Estimated by a model fitted to DFT

- monoclinic ZrO2, nearest-neighbor pair of La replacing a Zr atom and substitutional Ag on the Zr sublattice: ML-HSE06 complex binding energy, Ag_Zr(-1) + La_Zr(-1) → Ag_Zr–La_Zr(-2) 0.53 eV
- ZB InP, Ba_In-O_P pair: surrogate HSE06 fixed-charge binding energy (q = 0) 1.47 eV
- Si (Fd-3m), vacancy-mediated Zn_Si (V_Si partner) with charge +2, diamond-cubic: ML-predicted r2SCAN migration barrier 1.17 eV
- monoclinic Ga2O3, Cu_Ga-V_Ga pair: ML-estimated HSE06 (remark: shallow levels aren't counted) position of the -1/-2 level above the VBM 2.18 eV
- wurtzite GaN (P63mc), Ca_Ga-Se_N pair: surrogate HSE06 charge-neutral pair binding energy 3.11 eV
- ferroelectric orthorhombic HfO2, C_O-Lu_Hf complex: ML-estimated HSE06 (remark: shallow levels aren't counted) transition level above valence band (+1/0) 3.17 eV
- zinc-blende GaAs, first-neighbour pair formed by Si occupying one As site and Te on the As sublattice: ML-estimated HSE06 binding energy (positive if they attract) (Si_As(-1) + Te_As(+1) → Si_As–Te_As(0)) 0.28 eV
- β-Si3N4, one Sb atom in place of a host Si atom paired with a single P atom replacing Si at nearest-neighbour distance: estimated HSE06 (remark: shallow levels aren't counted) thermodynamic -2/-4 level above the valence band 5.42 eV
- θ-Al2O3, O at an Al site paired with substitutional Sb on the Al sublattice: surrogate HSE06 (remark: shallow levels aren't counted) (-2/-3) level measured from the valence band maximum 5.16 eV
- hexagonal BN, Br_N-Hf_B complex: ML-estimated HSE06 (remark: shallow levels aren't counted) transition level below conduction band (+1/0) 1.18 eV
- rutile SnO2, single N atom replacing O with the Ge_Sn substitutional defect as its nearest neighbour: ML-predicted HSE06 binding energy (positive if they attract) (Ge_Sn(0) + N_O(+4) → Ge_Sn–N_O(+4)) 0.82 eV
- wurtzite AlN, interstitial K next to interstitial Mn: ML-HSE06 (remark: shallow levels aren't counted) CBM-referenced depth of ε(0/-1) 0.11 eV
- diamond, interstitial N next to interstitial Ni: estimated HSE06 binding energy for N_i(0) + Ni_i(0) → N_i–Ni_i(0) 2.44 eV
- hafnon, HfSiO4, Ge replacing a Hf atom paired with a N_O substitution: ML-HSE06 pair binding energy at total charge -3 -0.62 eV
- rutile GeO2, Ga on Ge's site next to Ti on Ge's site: ML-estimated HSE06 binding energy for Ga_Ge(-1) + Ti_Ge(0) → Ga_Ge–Ti_Ge(-1) 0.03 eV
- HfZrO4 (Pc), Ag_Hf-C_O pair, an ordered alloy: ML-estimated HSE06 (remark: shallow levels aren't counted) energy of the +3/+1 transition above the valence band top 2.63 eV
- InGaZnO4 (P2/m), vacancy on the O sublattice next to one Ti atom in place of a host Ga atom, an ordered alloy: ML-predicted HSE06 binding energy in the neutral charge state -0.27 eV
- 3C-SiC, In_Si-V_Si pair in the 0 charge state: estimated r2SCAN rate-limiting migration barrier 5.9 eV
- zinc-blende ZnSe, Na substituting for Zn and the F-on-Se substitution on neighbouring sites: surrogate HSE06 complex binding energy for total charge 0 1.26 eV
- alpha-quartz SiO2, Re on Si's site next to interstitial K: ML-estimated HSE06 binding energy of the pair in charge state +3 -1.18 eV
- zinc-blende AlAs, Ga on As's site next to O on As's site: estimated HSE06 (remark: shallow levels aren't counted) transition level above valence band (-1/-3) 1.99 eV
- bixbyite Sc2O3, W-on-Sc substitution with the V_O defect as its nearest neighbour: estimated HSE06 (remark: shallow levels aren't counted) location of ε(+2/+1) above the valence band edge 3.5 eV
- rhombohedral YOF, -3 state of Y-site Lu with an adjacent Y vacancy: ML-estimated HSE06 migration barrier 3.16 eV
- wurtzite ZnO, interstitial Na in the first coordination shell of the Cu_Zn substitutional defect: ML-estimated HSE06 complex binding energy, Cu_Zn(0) + Na_i(+1) + e⁻ → Cu_Zn–Na_i(0) 0.85 eV
- germanium, Au on Ge's site next to Zr on Ge's site: estimated HSE06 binding energy (positive if they attract) (Au_Ge(-1) + Zr_Ge(0) → Au_Ge–Zr_Ge(-1)) 0.62 eV